Machine-learning estimates, not calculations

{"formula": "CoSn(20-21) deposited on Ir(100)", "xc": "ML-predicted r2SCAN+rVV10", "work per unit area to separate the interface into two free surfaces [J/m2]": 4.2}
{"formula": "I4/mcm CuAl2(101) on I41/amd Mo2N(101)", "xc": "ML-predicted r2SCAN+rVV10", "work per unit area to separate the interface into two free surfaces [J/m2]": 4.4}
{"formula": "Pm-3m YbIn(110) on I-42d AgAlS2(101)", "xc": "ML-predicted r2SCAN+rVV10", "remark": "this method failed a lab check: work of separation", "work per unit area to separate the interface into two free surfaces [J/m2]": 1.8}
{"formula": "Pnma PdGe(111) on R-3m RbNdO2(0001)", "xc": "ML-predicted r2SCAN+rVV10", "remark": "this method failed a lab check: work of separation", "work per unit area to separate the interface into two free surfaces [J/m2]": 0.6}
{"formula": "LaMg3(110) deposited on V5Si3(110)", "xc": "ML-predicted r2SCAN+rVV10", "work per unit area to separate the interface into two free surfaces [J/m2]": 2.6}
{"formula": "YZn(100) deposited on SmRh(100)", "xc": "ML-predicted r2SCAN+rVV10", "work per unit area to separate the interface into two free surfaces [J/m2]": 4.4}
{"formula": "NiB(010) deposited on KCl(110)", "xc": "ML-predicted r2SCAN+rVV10", "remark": "this method failed a lab check: work of separation", "work per unit area to separate the interface into two free surfaces [J/m2]": 0.4}
{"formula": "MgTe2O5(001) deposited on Lu2Sn2O7(110)", "xc": "ML-predicted r2SCAN+rVV10", "work per unit area to separate the interface into two free surfaces [J/m2]": 0.8}
{"formula": "Ba2NF(10-14) deposited on AlAs(110)", "xc": "ML-predicted r2SCAN+rVV10", "work per unit area to separate the interface into two free surfaces [J/m2]": 0.9}
{"formula": "Pm-3m HoTl(110) on P2/c GdTaO4(001)", "xc": "ML-predicted r2SCAN+rVV10", "remark": "this method failed a lab check: work of separation", "work per unit area to separate the interface into two free surfaces [J/m2]": 1.6}
{"formula": "Ag(111) deposited on cubic CdSe(111)A", "xc": "ML-predicted r2SCAN+rVV10", "remark": "this method failed a lab check: work of separation", "work per unit area to separate the interface into two free surfaces [J/m2]": 0.8}
{"formula": "body-centered cubic W(111) deposited on Si3Ge(110) [diamond structure (100)]", "xc": "ML-predicted r2SCAN+rVV10", "remark": "this method failed a lab check: work of separation", "work per unit area to separate the interface into two free surfaces [J/m2]": 4.3}
{"formula": "Nb3Sn(100) deposited on Ag2BaS2(0001)", "xc": "ML-predicted r2SCAN+rVV10", "remark": "this method failed a lab check: work of separation", "work per unit area to separate the interface into two free surfaces [J/m2]": 2.1}
{"formula": "Zr5Ge3(0001) deposited on SrZn2As2(0001)", "xc": "ML-predicted r2SCAN+rVV10", "remark": "this method failed a lab check: work of separation", "work per unit area to separate the interface into two free surfaces [J/m2]": 2.2}
{"formula": "NbTe2(20-1) deposited on SbI3(0001)", "xc": "ML-predicted r2SCAN+rVV10", "remark": "this method failed a lab check: work of separation", "work per unit area to separate the interface into two free surfaces [J/m2]": 0.2}
{"formula": "LaCd(100) deposited on La4Ti3O12(10-14)", "xc": "ML-predicted r2SCAN+rVV10", "remark": "this method failed a lab check: work of separation", "work per unit area to separate the interface into two free surfaces [J/m2]": 1.7}